Estimated by a model fitted to DFT

## trigonal Sm₂O₂S(0001) on top of orthorhombic GeSe(100)
ML-predicted r2SCAN+rVV10 results
work of separation (WoS): 0.5 J m-2